CaNiZnGe2 (space group I-4m2) was studied in ML-r2SCAN, where its volumetric mass density equals 5.91 g cm⁻³. MnSnF4 (space group Cmc2_1, orthorhombic) was studied in ML-r²SCAN+U, where its energy advantage of parallel spin alignment over the best alternative arrangement equals -10 meV per magnetic atom. Within ML-r2SCAN, ordered Mg0.8Zn0.2O (space group I4, tetragonal) is found to have a largest longitudinal piezoelectric voltage constant of 27 mV m/N. Nb5Ir7 (space group Pmm2, orthorhombic) was studied in ML-r2SCAN, where its unscreened free-electron (Drude) plasma energy equals 4.70 eV. Ca4RhCu2 (space group R-3m, rhombohedral) was studied in ML-r2SCAN, where its imaginary part of the interband dielectric function at 1.5 eV equals 19.1. Ca2YLiTe4 (space group P2/m, monoclinic) was studied in ML-r²SCAN+rVV10 shifted to the HSE06 gap, where its photon energy at which the direct absorption coefficient reaches 10 μm⁻¹ equals 3.07 eV. Within ML-r²SCAN+rVV10 shifted to the HSE06 gap, RbAlBr4 (space group P2/c, monoclinic) is found to have an Abbe number of 39.2. SrHfN2 (space group R3, rhombohedral) was studied in ML-r2SCAN, where its volumetric mass density equals 7.45 g cm⁻³. Ra4Sn3O10 (space group I4/mmm, tetragonal) was studied in ML-r²SCAN shifted to the HSE06 gap, where its real part of the refractive index for E ∥ c at 589 nm equals 2.08. Within ML-r2SCAN, BeTi4SiC2 (space group P-6m2, hexagonal) is found to have a DOS at EF with SOC of 0.434 per eV per atom. CaCl4 (space group C2/m, monoclinic) was studied in ML-r²SCAN+rVV10 shifted to the HSE06 gap, where its photon energy at which the direct absorption coefficient reaches 1 μm⁻¹ equals 4.36 eV. Nb2Ni7 (space group C2/m, monoclinic) was studied in ML-r2SCAN, where its universal anisotropy index A^U equals 0.40.